Estimates for ideal, clean interfaces

When an YSb(100) [Fm-3m]/PtGe2(101) [Pnnm] junction is calculated with ML-predicted r2SCAN+rVV10, the work of separation is 1.68 J/m².
We ran ML-predicted r2SCAN+rVV10 on a TaSi2(10-10) [P6422]/ThN(100) [Fm-3m] junction and found that its work of separation is 2.45 J/m².